These calculated values have been blurred a little, so none is exact

ferroelectric orthorhombic HfO2, La_Hf–La_Hf center; approximate HSE06 (remark: the host may rearrange around La_Hf–La_Hf(+1)); transition level above valence band (+1/0) 1.04 eV